# Output of a DFT surrogate

Calculations on Os(0001) on LiYF4(101) (scheelite type) with ML-r²SCAN+rVV10 (remark: this method failed a lab check) yield a work of separation of 0.53 J/m^2.
Calculations on Rh(001) on NbN(001) (rock salt type) with ML-r²SCAN+rVV10 (remark: this method failed a lab check) yield a work of separation of 3.72 J/m^2.
Calculations on Pb(001) on CuAlO2(01−12) (delafossite type) with ML-r²SCAN+rVV10 (remark: this method failed a lab check) yield a work of separation of 0.53 J/m^2.
With ML-r²SCAN+rVV10, we obtain for Ta(110) on SnO(001) (litharge type) (remark: this method failed a lab check) a work of separation of 1.67 J/m^2.
Calculations on Ir(001) on B-terminated W2B(001) (CuAl2 type) with ML-r²SCAN+rVV10 (remark: this method failed a lab check) yield a work of separation of 5.54 J/m^2.
Calculations on Nb(110) on K-terminated KMgF3(001) (cubic perovskite type) with ML-r²SCAN+rVV10 (remark: this method failed a lab check) yield a work of separation of 0.32 J/m^2.
Calculations on Al(001) on Pb-terminated PbTiO3(100) (tetragonal perovskite type) with ML-r²SCAN+rVV10 (remark: this method failed a lab check) yield a work of separation of 0.72 J/m^2.
Calculations on Pd(001) on YB2(10−11) (aluminium diboride type) with ML-r²SCAN+rVV10 (remark: this method failed a lab check) yield a work of separation of 4.11 J/m^2.
With ML-r²SCAN+rVV10, we obtain for Cu(001) on CaO(001) (rock salt type) (remark: this method failed a lab check) a work of separation of 0.88 J/m^2.
With ML-r²SCAN+rVV10, we obtain for Sn(100) on GeO2(101) (rutile structure) (remark: this method failed a lab check) a work of separation of 0.96 J/m^2.
With ML-r²SCAN+rVV10, we obtain for Na(110) on TiSi2(010) (C49 structure) (remark: this method failed a lab check) a work of separation of 1.13 J/m^2.
With ML-r²SCAN+rVV10, we obtain for Ru(0001) on NaF(001) (rock salt structure) (remark: this method failed a lab check) a work of separation of 0.44 J/m^2.
Calculations on Pb(001) on Ta2B(101) (CuAl2 structure) with ML-r²SCAN+rVV10 (remark: this method failed a lab check) yield a work of separation of 2.34 J/m^2.
Calculations on NiAl(110) on TiSi2(111) (C54 structure) with ML-r²SCAN+rVV10 (remark: this method failed a lab check) yield a work of separation of 2.50 J/m^2.
With ML-r²SCAN+rVV10, we obtain for Pb(111) on CoSi(001) (FeSi type) (remark: this method failed a lab check) a work of separation of 1.58 J/m^2.
With ML-r²SCAN+rVV10, we obtain for Rh(111) on N-ended TaN(10−12) (tungsten carbide structure) (remark: this method failed a lab check) a work of separation of 2.77 J/m^2.
With ML-r²SCAN+rVV10, we obtain for Ti(0001) on TiSi2(111) (C49 structure) (remark: this method failed a lab check) a work of separation of 4.20 J/m^2.
With ML-r²SCAN+rVV10, we obtain for Ir(001) on Mo-terminated MoB2(0001) (rhombohedral MoB2 type) (remark: this method failed a lab check) a work of separation of 6.31 J/m^2.
Calculations on Nb(110) on Sr-terminated SrVO3(001) (cubic perovskite type) with ML-r²SCAN+rVV10 (remark: this method failed a lab check) yield a work of separation of 1.51 J/m^2.
Calculations on Pt(001) on HfSi2(101) (C49 type) with ML-r²SCAN+rVV10 (remark: this method failed a lab check) yield a work of separation of 4.88 J/m^2.
Calculations on CuAu(101) on Al-ended Ti3AlC2(0001) (312 MAX structure) with ML-r²SCAN+rVV10 (remark: this method failed a lab check) yield a work of separation of 2.99 J/m^2.
Calculations on Ir(111) on MoC(10−10) (tungsten carbide structure) with ML-r²SCAN+rVV10 (remark: this method failed a lab check) yield a work of separation of 5.09 J/m^2.
Calculations on TiN(001) on LaGaO3(120) (orthorhombic perovskite type) with ML-r²SCAN+rVV10 (remark: this method failed a lab check) yield a work of separation of 1.24 J/m^2.
With ML-r²SCAN+rVV10, we obtain for Ru(0001) on KCl(110) (rock salt type) (remark: this method failed a lab check) a work of separation of 0.55 J/m^2.
Calculations on Cu(111) on CaZrO3(001) (orthorhombic perovskite structure) with ML-r²SCAN+rVV10 (remark: this method failed a lab check) yield a work of separation of 1.10 J/m^2.
Calculations on Ba(110) on LaAlO3(10−10) (rhombohedral perovskite type) with ML-r²SCAN+rVV10 (remark: this method failed a lab check) yield a work of separation of 1.06 J/m^2.
With ML-r²SCAN+rVV10, we obtain for Ca(111) on WO3(−101) (monoclinic tungsten trioxide type) (remark: this method failed a lab check) a work of separation of 3.26 J/m^2.
With ML-r²SCAN+rVV10, we obtain for Au(001) on W2B(101) (CuAl2 structure) (remark: this method failed a lab check) a work of separation of 3.60 J/m^2.
Calculations on NiAl(110) on MgCO3(10−14) (calcite structure) with ML-r²SCAN+rVV10 (remark: this method failed a lab check) yield a work of separation of 0.41 J/m^2.
With ML-r²SCAN+rVV10, we obtain for Zn(0001) on Ti-terminated Ti2SC(0001) (211 MAX type) (remark: this method failed a lab check) a work of separation of 3.41 J/m^2.
Calculations on CuZn(110) on TaB(111) (CrB type) with ML-r²SCAN+rVV10 (remark: this method failed a lab check) yield a work of separation of 3.46 J/m^2.
With ML-r²SCAN+rVV10, we obtain for Sn(100) on PbWO4(101) (scheelite type) (remark: this method failed a lab check) a work of separation of 0.37 J/m^2.